Crystal; Space group; Case; Theory; Remark; Result
CdRu on amorphous HfO2; -; -; ML-r2SCAN; a learned potential made the glass; work of separation with slabs frozen at the interface geometry 0.62 J/m2
CdMgTe2; I-42d; (101) surface, from the bulk band edges; ML-r2SCAN+rVV10; -; IP 6.02 eV
BaSrAu2P2; P-3m1, No. 164; -; ML-r2SCAN; -; plasma frequency 1.08 eV
amorphous SiO2–HfO2 dielectric stack incorporating a layer of Sr–Ge–O with cation fractions of 75% Sr and 25% Ge; -; -; ML-r2SCAN; "a learned potential made the glass; this method failed a lab check; the HfO2 is largely crystalline"; threshold-voltage change (ΔVTH) -0.923 V
LiTaMo2O6; R3, No. 146; -; ML-r2SCAN; -; bulk elastic modulus 159 GPa
BeSn2Si2O7; P-421m; neutral O vacancy, O-rich; ML-r2SCAN; -; formation energy 5.23 eV
SrFe2S4; R-3; -; ML-r2SCAN; -; estimated band gap 1.21 eV
Ti3PSe3; P63/m; (20-21) surface; ML-PBEsol; -; surface energy per unit area 0.90 J/m2
Ca3BiAs; Pm-3m, No. 221; (110)-oriented surface; ML-r2SCAN+rVV10; -; IP 2.45 eV
Ni5(PO4)4; P-1, No. 2; (100)-oriented surface; ML-r2SCAN; -; H2O adsorption energy using the regularized-restored SCAN (r²SCAN) functional -1.20 eV
Ru(0001)/single-layer MoSi2N4; -; -; ML-r2SCAN+rVV10 with HSE06 band edges; this method failed a lab check; n-type Schottky barrier height 0.35 eV
amorphous SiO2–HfO2 dielectric stack whose radium oxide interlayer contains 3.6×10¹⁴ cations per square centimetre; -; -; ML-r2SCAN; "a learned potential made the glass; this method failed a lab check; the HfO2 is largely crystalline"; threshold-voltage change (ΔVTH) -1.120 V
KLi3In4Te8; P-4; (100) surface; ML-r2SCAN+rVV10; -; surface energy per unit area 0.41 J/m2
Sc3SiS6; R-3, No. 148; -; ML-r2SCAN; -; hole effective mass mp* 2.10 m_0
CsSc4O2N3; R-3m, No. 166; -; ML-r2SCAN+rVV10; -; electron band mass 0.54 m_0
ScCu3; Pm-3n, No. 223; -; ML-r2SCAN; -; estimated band gap 0.00 eV